Estimates for ideal, clean interfaces

At the ML-estimated r²SCAN+rVV10 level, tetragonal AuBr(001) covered by cubic NiAl(110) (remark: this method failed a lab check: work of separation) shows a W$_{sep}$ of 0.4 J m⁻². According to ML-estimated r²SCAN+rVV10, cubic Li(110) covered by orthorhombic TaIrTe$_{4}$(001) has a W$_{sep}$ of 1.2 J m⁻². According to ML-estimated r²SCAN+rVV10, cubic LaBi(100) covered by tetragonal MoO$_{2}$(100) has a W$_{sep}$ of 1.3 J m⁻². According to ML-estimated r²SCAN+rVV10, orthorhombic CaAg(010) covered by orthorhombic NiB(111) has a W$_{sep}$ of 2.1 J m⁻². At the ML-estimated r²SCAN+rVV10 level, cubic Au(100) covered by W(100) [Pm$\bar{3}$n] shows a W$_{sep}$ of 4 J m⁻². According to ML-estimated r²SCAN+rVV10, Pt$_{3}$Sn(111) on an aluminium diboride-structured YB$_{2}$(10$\bar{1}$1) substrate (remark: this method has passed no lab check, and failed one on pairs that react) has a W$_{sep}$ of 3.2 J m⁻². At the ML-estimated r²SCAN+rVV10 level, cubic LuRh$_{2}$(110) covered by hexagonal ZrTe(10$\bar{1}$0) shows a W$_{sep}$ of 2 J m⁻². At the ML-estimated r²SCAN+rVV10 level, Fd-3m YNi2(111) on Pnnm CaBr2(110) (remark: this method failed a lab check: work of separation) shows a W$_{sep}$ of 1 J m⁻². According to ML-estimated r²SCAN+rVV10, rhombohedral MgPdF$_{6}$(11$\bar{2}$0) covered by hexagonal Os(0001) (remark: this method failed a lab check: work of separation) has a W$_{sep}$ of 2.8 J m⁻². At the ML-estimated r²SCAN+rVV10 level, F-43m ScNiSb(110) on I-42d ZnSnAs2(110) shows a W$_{sep}$ of 2.1 J m⁻². According to ML-estimated r²SCAN+rVV10, hexagonal Pd$_{2}$Si(0001) covered by cubic Nb(100) has a W$_{sep}$ of 4.2 J m⁻². According to ML-estimated r²SCAN+rVV10, I4/m Ga2Te5(100) on R-3m NaYS2(0001) has a W$_{sep}$ of 0.4 J m⁻².